Output of a DFT surrogate (not calculations).

Sc<sub>6</sub>Se<sub>5</sub> (space group C2/m)
functional: ML-DFT (r2SCAN)
N(E<sub>F</sub>): 0.554 per eV per atom

MgZrPd<sub>6</sub> (space group P4/mmm)
functional: ML-DFT (r2SCAN)
σ<sub>abs</sub>/V for a small spherical nanoparticle in water at λ = 700–1350 nm: 4.63 μm²/μm³

Sn<sub>2</sub>CdI<sub>6</sub> (space group P-31m)
functional: ML-r2SCAN+rVV10
electron eff. mass (ab plane): 0.41 m_e

Ti<sub>6</sub>In<sub>3</sub>GaCu<sub>2</sub>Au<sub>8</sub> (space group P-3m1)
functional: ML-DFT (r2SCAN)
smallest principal value of unscreened ħω_p: 1.95 eV

GaBiAs (space group P4<sub>2</sub>/n)
functional: ML-r2SCAN+rVV10
N(E<sub>F</sub>): 0.158 per eV per atom

Ca2Y6ScAg8Pd3 (space group P4/mbm)
functional: ML-DFT (r2SCAN)
ε<sub>2</sub> at 1.25 eV excluding the intraband (Drude) term: 17.8

Y<sub>5</sub>Mg<sub>4</sub>Ru (space group P4/mmm)
functional: ML-DFT (r2SCAN)
N(E<sub>F</sub>): 0.75 per eV per atom

SrRh2B2C (space group I4/mmm)
functional: ML-DFT (r2SCAN)
largest phonon frequency in the Brillouin zone: 1244 cm⁻¹